These calculated values have been blurred a little, so none is exact.

Property: valence band offset of Al0.6875Ga0.3125As with respect to Al0.1875Ga0.8125As; system: an AlGaAs (68.75% Al)/AlGaAs (18.75% Al) heterostructure, pseudomorphic on GaAs(001); approximate HSE06 + SOC value: -0.42 eV.
For a β-Al0.25In0.25Ga1.5O3/β-Ga2O3 heterostructure, pseudomorphic on β-Ga2O3(010) (remark: this method failed a lab check: barrier for holes), the valence band offset of β-Al0.25In0.25Ga1.5O3 with respect to β-Ga2O3 at the approximate dielectric-dependent hybrid + SOC level of theory is -0.1 eV.
The approximate HSE06 + SOC data give the valence band offset of Cd0.125Mg0.875S with respect to MgS for a CdMgS (12.5% Cd)/MgS heterostructure, pseudomorphic on ZnSe(001) as 0.42 eV.
With exchange and correlation described by approximate HSE06 + SOC, the valence band offset of Zn0.125Cd0.875S with respect to Hg0.6875Mg0.3125S for a ZnCdS (12.5% Zn)/HgMgS (68.75% Hg) heterostructure, pseudomorphic on ZnSe0.5625Te0.4375(110) is -0.37 eV.
System: Hg0.3125Mg0.6875Se/Al0.25Ga0.75Sb on CdSe(110); functional: approximate HSE06 + SOC; valence band offset of Hg0.3125Mg0.6875Se with respect to Al0.25Ga0.75Sb: about -1.55 eV.
Evaluating the valence band offset of GaAs0.625P0.375 with respect to In0.1875Al0.375Ga0.4375P for a GaAsP (37.5% P)/In0.1875Al0.375Ga0.4375P heterostructure, pseudomorphic on GaAs(001) with approximate HSE06 + SOC gives 0.5 eV.
The approximate HSE06 + SOC value of the valence band offset of InAs0.5625P0.4375 with respect to In0.8125Al0.1875As for an InAsP (43.75% P)/InAlAs (81.25% In) heterostructure, pseudomorphic on InP0.75Sb0.25(001) is about -0.12 eV.
For a ZnSTe (31.25% Te)/GaAs heterostructure, pseudomorphic on GaAs(110), approximate HSE06 + SOC gives the valence band offset of ZnS0.6875Te0.3125 with respect to GaAs as about -0.4 eV.
What does approximate HSE06 + SOC give for the valence band offset of GaAs with respect to In0.0625Al0.3125Ga0.625As of GaAs/In0.0625Al0.3125Ga0.625As on GaAs(001)? about 0.22 eV.
We report the approximate HSE06 + SOC valence band offset of Al0.6875Ga0.3125N with respect to Al0.125Ga0.875N for an AlGaN (68.75% Al)/AlGaN (12.5% Al) heterostructure, pseudomorphic on AlN(0001) (remark: this method failed a lab check: barrier for holes) as about -0.60 eV.
